Estimates for ideal, clean interfaces

formula; method; remark; work of separation [J/m²]
tungsten(100) (Im-3m) grown on monoclinic Ga4GeO8(001); ML-predicted r2SCAN+rVV10; this method failed a lab check: work of separation; 3.4
orthorhombic yttrium chromite (100) grown on cubic calcium pyroniobate (110); ML-predicted r2SCAN+rVV10; -; 1.2